Values estimated by a neural network for real and hypothetical materials.

Calculations on a neutral Te-site vacancy (V(Te)) in Mg2TeSe [P3m1, #156] (Te-rich) with ML-DFT (r2SCAN) yield a formation enthalpy of 3.63 eV.
With ML-DFT (r2SCAN), we obtain for MoSiO5 (301) [Pnma, #62] a surface energy γ of 0.73 J m-2.
Calculations on the (11-2) surface of PSe2 [C2] with ML-r2SCAN+rVV10 yield a surface energy γ of 0.25 J m-2.
Calculations on an amorphous SiO2–HfO2 dielectric stack incorporating a layer of Nb–In–O with cation fractions of 75% Nb and 25% In with ML-DFT (r2SCAN) (remark: a learned potential made the glass; this method failed a lab check; the HfO2 is largely crystalline) yield a ΔV_T of -0.177 V.
With ML-r2SCAN+rVV10 with HSE06 band edges, we obtain for platinum(111) on boron nitride (0001) (layered boron nitride type) a Schottky barrier Φ_n of 4.15 eV.
With ML-hybrid DFT (HSE06), we obtain for interstitial N in Sr3Mg2Be4As2N4 [P-3m1] (remark: further charges may be stable) a transition level ε(+/0) measured from the VBM of 0.27 eV.
With ML-DFT (r2SCAN), we obtain for the (11-20) surface of PdAg4Au7 [P3m1] a workfunction of 4.82 eV.
With ML-HSE06+SOC, we obtain for the junction between AlGaAs (75% Al) and AlAsP (68.75% P) on GaAs(001) (remark: this method failed a lab check) a conduction band offset ΔE_c (positive if lower in Al0.75Ga0.25As) of -0.45 eV.
With ML-HSE06+D3, we obtain for S2AsF [Pca21, #29] an estimated E_gap of 3.00 eV.
With ML-DFT (r2SCAN), we obtain for ScAu in contact with hafnium silicate (remark: a learned potential made the glass) an unrelaxed interfacial separation energy per unit area of 2.24 J m-2.
Calculations on Ge15Si22As6Te57 glass (at.%) with an ML model of a learned potential yield a specific mass of 4.61 g/cm^3.
Calculations on SrO–SiO2–Sc2O3 glass (61 mol% SrO, 32.1 mol% SiO2, 7 mol% Sc2O3) with an ML model of a learned potential yield a specific mass of 3.89 g/cm^3.